# Values estimated by a neural network for materials that may not exist (not simulated directly)

## junction between Sr₀.₅Ca₀.₅SnO₃ and LaGa₀.₅Sc₀.₅O₃ on a (001) LaAlO₃ substrate
an ML model of a dielectric-dependent hybrid + spin-orbit coupling results
remark: this method failed a lab check
barrier height for holes going from the first layer to the second layer: -0.74 eV

## junction between InGaAs (In content 12.5%) and ZnMgS (Zn content 43.75%) on a (110) Hg₀.₀₆₂₅Zn₀.₉₃₇₅S substrate
ML-HSE06 + spin-orbit coupling results
remark: this method failed a lab check
barrier height for electrons going from the first layer to the second layer: 0.47 eV

## CsLaBr₄ [Pnma], (001) slab
ML-r2SCAN+rVV10 results
ionization potential (IP): 6.71 eV

## SrNi₂Al₉ [P6/mmm]
ML-r²SCAN results
plasma energy: 4.14 eV

## melt-quenched amorphous TiHfAlOx (Ti:Hf:Al = 59:37:4)
ML-r2SCAN with HSE06's shift results
remark: a learned potential made the glass; this method failed a lab check
predicted Tauc optical gap: 4.14 eV

## AcGaGe [Cmcm], (010) slab
ML-r²SCAN results
work function: 2.66 eV

## monoclinic ZrO₂(111̄) on top of rhombohedral KHoS₂(0001)
ML-r2SCAN+rVV10 with HSE06 band edges results
remark: 4f levels left out
barrier height for holes going from the film to the substrate: -4.61 eV

## YPt₆Ge [P4/mmm]
ML-r²SCAN results
plasma energy: 3.46 eV